Estimated by a model fitted to DFT

At the estimated HSE06 level, Be on Hf's site next to Mg on Hf's site in polar orthorhombic HfO2 shows a binding energy (positive if they attract) (Fermi level at the host's own trapped hole's level) of 0.87 eV. At the ML-estimated HSE06 level, a vacancy of O next to interstitial Co in α-Al2O3 (R-3c) shows an equilibrium binding energy at the valence band's top of -1.79 eV. According to ML-HSE06, a complex of a single Li atom replacing Si and Mg occupying one Si site at nearest-neighbour separation in α-quartz SiO2 (P3221) has a E_B (neutral) of 3.93 eV. At the surrogate HSE06 level, substitutional carbon on the antimony sublattice paired with silicon in place of one antimony atom in zinc-blende GaSb shows a binding energy (positive if they attract) (C_Sb(-1) + Si_Sb(-1) → C_Sb–Si_Sb(-2)) of -0.32 eV.